About these data: all values are estimated by a machine-learned model of the named method and are neither calculated nor measured. Some random noise has been added.

The binding energy (neutral pair from neutral constituents, > 0 is attractive) obtained with surrogate HSE06 for the Agᵢ–F_O center in wurtzite zinc(II) oxide (P6₃mc) is 0.5 eV.
In the surrogate HSE06 description of the 1NN complex of one Ni atom adsorbed on the sheet with an adsorbed Ru atom in single-layer molybdenum diselenide, the pairing energy (isolated neutral defects minus neutral pair, positive if bound) is 2.51 eV.
Checked the surrogate HSE06 E$_b$ (neutral pair from neutral constituents, positive means attraction) for the N-vacancy pair (N$_{\mathrm{i}}$–V$_{\mathrm{Te}}$) in ZnTe and got 4.63 eV.
Density functional theory with surrogate r2SCAN puts the dopant segregation energy (positive if the dopant prefers the semiconductor interior to every interface site) for In at a site normally held by Si at the boundary between silicon (111) and a film of lutetium (remark: an idealized interface) at about -1.73 eV.
In the case of the Er5Si3/silicon (100) heterointerface hosting a single Ag interstitial (remark: an idealized interface), the interfacial dopant segregation energy from surrogate r2SCAN is -2.7 eV.
When an interface between MgPd and silicon (111) containing As substituting for Si (remark: an idealized interface) is treated with surrogate r2SCAN, the segregation energy (best interface site versus semiconductor bulk, negative values favour pile-up) is -0.8 eV.
In surrogate r2SCAN, the segregation energy (energy change on moving the dopant from inside the semiconductor to its most stable interface site) associated with an extra Al atom between lattice sites placed at the copper dialuminide (relaxed from COD 9012196)-on-silicon (100) interface (remark: an idealized interface) is about -2.0 eV.
Entry for a vacancy decorated with three S on adjacent substitutional sites in silicon (Si) with an extra Zr atom between lattice sites attached: surrogate HSE06 neutral-interstitial binding energy = about 2.5 eV.
In this work, the segregation energy (energy change on moving the dopant from inside the semiconductor to its most stable interface site) for a single Cr interstitial at the plane of contact between platinum digermanide (CaCl2 type) and germanium (111) (remark: an idealized interface) at the surrogate r2SCAN level is -2.5 eV.
Surrogate r2SCAN puts the dopant segregation energy (best interface site relative to the semiconductor interior, negative if the interface is preferred) for Sb on the Ge sublattice at an interface site in the zirconium monosilicide (FeB type)/germanium (100) stack (remark: an idealized interface) at -1.20 eV.
Q: What is the surrogate r2SCAN segregation energy (final minus initial energy as the dopant leaves the semiconductor interior for the best interface site) for substitutional Sb at an interface site in the Cr3Ga/silicon (100) stack (remark: an idealized interface)? A: about -0.9 eV.
Our surrogate HSE06 estimate of the pairing energy for neutral defects (positive means attraction) for a substitutional Cl atom neighboring W at an interstitial site (Cl<sub>Si</sub>–W<sub>i</sub>) in silicon is 1.9 eV.
The predicted separation energy per unit area (after relaxation, impurity kept on the side that minimizes the energy) for an interface holding O at 1 monolayer coverage between strontium (001) and Ti-ended pentatitanium trisilicide (0001) (remark: not checked against measurements), using surrogate r2SCAN, is 1.5 J m-2.
The impurity-modified work of separation obtained with surrogate r2SCAN for indium (101)/N-ended ditantalum nitride (-12-11) with a sheet density of 5.9e14 B atoms per cm² between film and substrate (remark: not checked against measurements) is 1.3 J m-2.
